Neural-network predictions for known or invented materials (not first-principles results)

[ML-r2SCAN+rVV10] amorphous Ge16As6Te78 (remark: a learned potential made the glass): gravimetric density = 5.45 g/cm3